{"compound": "Al₂O₃–crystalline W₃Ru interface, with 4.5 O/nm² at the interface", "method": "ML-DFT (r2SCAN)", "remark": "a learned potential made the glass", "unrelaxed work of separation [J/m2]": 2.14}
{"compound": "largely disordered PtY on amorphous ZrO2", "method": "ML-DFT (r2SCAN)", "remark": "a learned potential made the glass", "unrelaxed work of separation [J/m2]": 4.14}